Pb2PdI6 [P21/c] by ML-r2SCAN+rVV10 (remark: without LO-TO splitting) -> highest phonon wavenumber at q = 0 (without LO–TO splitting) 178 cm⁻¹
Co4CuSnIr2 [Fm-3m] by ML-r²SCAN (remark: without LO-TO splitting) -> highest phonon wavenumber at q = 0 (without LO–TO splitting) 250 cm⁻¹
AgCd2AlS4 [Pmn21] by ML-r²SCAN (remark: without LO-TO splitting) -> highest phonon wavenumber at q = 0 (without LO–TO splitting) 435 cm⁻¹
KCdZnCl5 [C2/c] by ML-r2SCAN+rVV10 (remark: without LO-TO splitting) -> highest phonon wavenumber at q = 0 (without LO–TO splitting) 318 cm⁻¹
Ca2FeAsO6 [P4mm] by ML-r2SCAN+U (remark: without LO-TO splitting) -> highest phonon wavenumber at q = 0 (without LO–TO splitting) 809 cm⁻¹
Cs2CoSe2 [Ibam] by ML-r2SCAN+rVV10 (remark: without LO-TO splitting) -> highest phonon wavenumber at q = 0 (without LO–TO splitting) 229 cm⁻¹
LiNbGe3O9 [P-6c2] by ML-r²SCAN (remark: without LO-TO splitting) -> highest phonon wavenumber at q = 0 (without LO–TO splitting) 983 cm⁻¹
Sr2In4AgPd [P3121] by ML-r²SCAN (remark: without LO-TO splitting) -> highest phonon wavenumber at q = 0 (without LO–TO splitting) 162 cm⁻¹
Rb2UO2I4 [P21/m] by ML-r2SCAN+rVV10 (remark: without LO-TO splitting) -> highest phonon wavenumber at q = 0 (without LO–TO splitting) 856 cm⁻¹
Ca2CdN2 [I4/mmm] by ML-r²SCAN (remark: without LO-TO splitting) -> highest phonon wavenumber at q = 0 (without LO–TO splitting) 605 cm⁻¹
MnFeF6 [P2/c] by ML-r2SCAN+U (remark: without LO-TO splitting) -> highest phonon wavenumber at q = 0 (without LO–TO splitting) 639 cm⁻¹
NiTiSiO6 [P42nm] by ML-r2SCAN+U (remark: without LO-TO splitting) -> highest phonon wavenumber at q = 0 (without LO–TO splitting) 858 cm⁻¹
Zr2FeNiSb2 [I-42d] by ML-r²SCAN (remark: without LO-TO splitting) -> highest phonon wavenumber at q = 0 (without LO–TO splitting) 264 cm⁻¹
garnet-type Ca3Zn3Te2O12 by ML-r²SCAN (remark: without LO-TO splitting) -> highest phonon wavenumber at q = 0 (without LO–TO splitting) 747 cm⁻¹
BaVO(PO4) [C2/c] by ML-r2SCAN+U (remark: without LO-TO splitting) -> highest phonon wavenumber at q = 0 (without LO–TO splitting) 1037 cm⁻¹
Hg2CdS3 [Cc] by ML-r2SCAN+rVV10 (remark: without LO-TO splitting) -> highest phonon wavenumber at q = 0 (without LO–TO splitting) 295 cm⁻¹